compound; symmetry; functional; modulus of rigidity (G) [GPa]
Cs2W(O2)4; P21/c; ML-DFT (r2SCAN); 9
SrCo3(CO3)4; P63; ML-r²SCAN+U; 37
CsCaMnCl5; C2/c; ML-r²SCAN+U+rVV10; 8
orthorhombic perovskite TbRhO3; -; ML-DFT (r2SCAN); 76